Estimates from a network trained on simulations for known or invented materials:

ML-DFT (r2SCAN) run on Mg3CdS4 (Pmn21), temperature: 300 finished: κL (avg., isotopically pure, 300 K, r2SCAN-BTE) = 9.6 W/(m K)
ML-DFT (r2SCAN) run on ZnAl₂GeSe₆ (No. 18) finished: κL (avg., isotopically pure, 300 K, r2SCAN-BTE) = 3.9 W/(m K)
ML-DFT (r2SCAN) run on SrLaAlTiO₆ (No. 14), temperature: 300 finished: κL (avg., isotopically pure, 300 K, r2SCAN-BTE) = 4.3 W/(m K)
ML-DFT (r2SCAN) run on BeSnAs₂ (No. 122) finished: κL (avg., isotopically pure, 300 K, r2SCAN-BTE) = 27.1 W/(m K)
ML-DFT (r2SCAN) run on HgBe3Te4 (I-42m), temperature: 300 finished: κL (avg., isotopically pure, 300 K, r2SCAN-BTE) = 5.5 W/(m K)
ML-DFT (r2SCAN) run on magnesium arsenide (Mg₃As₂) (No. 167), temperature: 300 finished: κL (avg., isotopically pure, 300 K, r2SCAN-BTE) = 3.7 W/(m K)
ML-DFT (r2SCAN) run on BaMg₃Sc₃AlO₁₀ (No. 2), at 300 K finished: lattice thermal conductivity κl in the absence of isotopic disorder = 4.7 W/(m K)
ML-DFT (r2SCAN) run on BiB₁₅Se₁₆ (No. 2), at 300 K finished: lattice thermal conductivity κl in the absence of isotopic disorder = 9.4 W/(m K)
ML-DFT (r2SCAN) run on Na2CuP2O7 (C2/c), at 300 K finished: lattice thermal conductivity κl in the absence of isotopic disorder = 1.65 W/(m K)
ML-DFT (r2SCAN) run on MnSn₃Se₂S₆ (No. 205), at 300 K finished: lattice thermal conductivity κl in the absence of isotopic disorder = 1.66 W/(m K)
ML-r2SCAN+rVV10 run on Sc₄Sb₂S₉ (No. 12), at 300 K finished: lattice thermal conductivity κl in the absence of isotopic disorder = 2.16 W/(m K)
ML-DFT (r2SCAN) run on CaY₂ZnB₂F₁₆ (No. 44), temperature: 300 finished: κL (avg., isotopically pure, 300 K, r2SCAN-BTE) = 1.02 W/(m K)